# Properties predicted by machine learning for possibly hypothetical materials

ML-r2SCAN with HSE06's shift predicts that amorphous Zr91Si9 oxide (remark: a learned potential made the glass; this method failed a lab check) has a predicted Tauc gap of 5.13 eV.
ML-r2SCAN with HSE06's shift gives amorphous Sb41Si5Se50S4 (remark: a learned potential made the glass; this method failed a lab check) a predicted Tauc gap of 1.24 eV.
ML-r2SCAN with HSE06's shift gives Al0.57La0.31Zr0.12O1.56 glass (remark: a learned potential made the glass; this method failed a lab check) a predicted Tauc gap of 5.72 eV.
ML-r2SCAN with HSE06's shift gives amorphous Sb20Ge13Si31S36 (remark: a learned potential made the glass; this method failed a lab check) a predicted Tauc gap of 0.96 eV.
ML-r2SCAN with HSE06's shift predicts that amorphous Si8Te92 (remark: a learned potential made the glass; this method failed a lab check) has a predicted Tauc gap of 0.57 eV.
ML-r2SCAN with HSE06's shift predicts that Ge41Se7Te52 glass (remark: a learned potential made the glass; this method failed a lab check) has a predicted Tauc gap of 0.43 eV.
ML-r2SCAN with HSE06's shift gives Al0.61B0.33Si0.06OxNy glass (N/(N+O) = 0.67) (remark: a learned potential made the glass; this method failed a lab check) a predicted Tauc gap of 4.52 eV.
ML-r2SCAN with HSE06's shift predicts that Ta0.88W0.12O2.56 glass (remark: a learned potential made the glass; this method failed a lab check) has a predicted Tauc gap of 4.35 eV.
ML-r2SCAN with HSE06's shift gives amorphous Al59Nb28Si13 oxide (remark: a learned potential made the glass; this method failed a lab check) a predicted Tauc gap of 4.48 eV.
ML-r2SCAN with HSE06's shift predicts that amorphous La49Zr40Al11 oxide (remark: a learned potential made the glass; this method failed a lab check) has a predicted Tauc gap of 5.28 eV.
ML-r2SCAN with HSE06's shift predicts that amorphous Al52Si35Cu13 oxide (remark: a learned potential made the glass; this method failed a lab check) has a predicted Tauc gap of 4.74 eV.
ML-r2SCAN with HSE06's shift gives Si0.7In0.3OxNy glass (N/(N+O) = 0.05) (remark: a learned potential made the glass; this method failed a lab check) a predicted Tauc gap of 4.23 eV.
ML-r2SCAN with HSE06's shift gives Ge8In7Se77Te8 glass (remark: a learned potential made the glass; this method failed a lab check) a predicted Tauc gap of 1.27 eV.
ML-r2SCAN with HSE06's shift predicts that La0.68Ta0.13B0.12Y0.07O1.63 glass (remark: a learned potential made the glass; this method failed a lab check) has a predicted Tauc gap of 5.14 eV.
ML-r2SCAN with HSE06's shift gives Ti0.81Hf0.15Al0.04O1.98 glass (remark: a learned potential made the glass; this method failed a lab check) a predicted Tauc gap of 4.06 eV.
ML-r2SCAN with HSE06's shift gives amorphous Ge53Se12Ta15As20 (remark: a learned potential made the glass; this method failed a lab check) a predicted Tauc gap of 0.97 eV.
ML-r2SCAN with HSE06's shift predicts that Sc0.41Te0.39Al0.2O1.695 glass (remark: a learned potential made the glass; this method failed a lab check) has a predicted Tauc gap of 4.04 eV.
ML-r2SCAN with HSE06's shift predicts that amorphous Y60Si25Ta15 oxide (remark: a learned potential made the glass; this method failed a lab check) has a predicted Tauc gap of 5.37 eV.
ML-r2SCAN with HSE06's shift predicts that amorphous Y56Hf44 oxide (remark: a learned potential made the glass; this method failed a lab check) has a predicted Tauc gap of 5.47 eV.
ML-r2SCAN with HSE06's shift predicts that Lu0.55Zr0.45O1.725 glass (remark: a learned potential made the glass; this method failed a lab check) has a predicted Tauc gap of 5.24 eV.
ML-r2SCAN with HSE06's shift predicts that Al0.53Si0.47OxNy glass (N/(N+O) = 0.4) (remark: a learned potential made the glass; this method failed a lab check) has a predicted Tauc gap of 5.13 eV.
ML-r2SCAN with HSE06's shift predicts that Te0.59Si0.29Zr0.12O2 glass (remark: a learned potential made the glass; this method failed a lab check) has a predicted Tauc gap of 3.79 eV.
ML-r2SCAN with HSE06's shift gives amorphous Si70Ge17Sc13 oxide (remark: a learned potential made the glass; this method failed a lab check) a predicted Tauc gap of 6.15 eV.
ML-r2SCAN with HSE06's shift predicts that Si15Te85 glass (remark: a learned potential made the glass; this method failed a lab check) has a predicted Tauc gap of 0.71 eV.